These calculated values have been blurred a little, so none is exact.

Turning to Ge_{C}-Sn_{C} in cubic diamond (carbon) (remark: Ge_C–Sn_C(0) may not be converged), the approximate hybrid DFT (HSE06) binding energy (positive if they attract) (between neutral defects) amounts to -3.67 eV.
In the case of the AlN/GaN(0001) heterojunction with an interfacial H interstitial (2.85×10¹⁴/cm²), the segregation energy (from the interior of AlN) from approximate DFT (r2SCAN) is 0.03 eV.
Approximate DFT (r2SCAN) puts the transition level above valence band (-1/-2) for Sc_{Hf}-V_{O} in baddeleyite-type hafnium oxide at about 4.69 eV.
Using approximate hybrid DFT (HSE06), we find that the binding energy (positive if they attract) (Fermi level at the host's own trapped hole's level) for Cl_{O}-V_{Zr} in monoclinic zirconia (P2₁/c) (remark: Cl_O–v_Zr(+1) can rearrange into a lower defect; the host may rearrange around Cl_O–v_Zr(+1); Cl_O–v_Zr can rearrange into a lower defect; the host may rearrange around Cl_O(+3); the host may rearrange around v_Zr(0); v_Zr can rearrange into a lower defect) is 1.2 eV.
The lowest energy found relative to the nearest pair (charge -3, 4.47 Å apart) for Al_{Zr}-C_{O} in baddeleyite (zirconia), according to approximate DFT (r2SCAN), is 0.1 eV.
[approximate DFT (r2SCAN)] The energy relative to the main interface site (in place of Ga, in the interior of GaN) for substitutional Fe on the Ga or In site at the In₀.₂₅Ga₀.₇₅N/GaN(0001) heterointerface (2.85×10¹⁴/cm²) (remark: a nearly equal site gives another shift) is 0.08 eV.
The approximate DFT (r2SCAN) result for the transition level above valence band (+1/0) of Si_{C}-Si_{C} in 4H-silicon carbide is about 1.2 eV.
Q: What is the approximate DFT (r2SCAN) metastable transition level above valence band (-1/-2) for P on Si's site next to P on Si's site in Si2N2O (Cmc21)? A: 4.71 eV.
The approximate DFT (r2SCAN) number for the activation energy of diffusion of the gold–vacancy pair moving on the iridium sublattice in fcc iridium is 4.64 eV.
